ML-DFT (r2SCAN) gives YRh2Al10 (Cmcm) a bulk elastic modulus of 120 GPa.